| Compound | Symmetry | Theory | Isochoric specific heat at 298 K [J/(g K)] |
|---|---|---|---|
| FeGeHfNi | F-43m, No. 216 | ML-r²SCAN | 0.259 |